Surrogate-model predictions for materials that may not exist (not first-principles results):

Calculations on the (110) surface of cubic BaS (Fm3̄m) (from the bulk band edges) with ML-HSE06 yield an ionization potential (IP) of 4.9 eV.

Calculations on bilayer MnSbTe4 with ML-r²SCAN+rVV10 (remark: this method failed a lab check) yield an interfacial work of separation of 0.39 J/m^2.

With ML-r²SCAN with HSE06 band edges, we obtain for ZrN deposited on AlP(110) (remark: this method failed a lab check) an n-type SBH of 0.6 eV.

With ML-r²SCAN+rVV10, we obtain for a-Ge–Zr–Y–O (14.7 at.% Ge, 10.8 at.% Zr, 9.4 at.% Y and 65.1 at.% O) (remark: a learned potential made the glass) a ρ of 5.0 g/cc.